BeTe [F-43m, No. 216], I at the Te position (I_Te) by ML-r2SCAN with HSE06 band edges (remark: further charges may be stable) => trap level Et − Ev (0/+1) 2.60 eV